crystal & space group & functional & luminous transmittance of a 10 nm thick film [%] \\
\hline
Mg$_{4}$PdPt$_{2}$ & R$\bar{3}$m & ML-DFT-r2SCAN & 30.8 \\
BaCaNi4Ge2 & Amm2 & ML-DFT-r2SCAN & 35.7 \\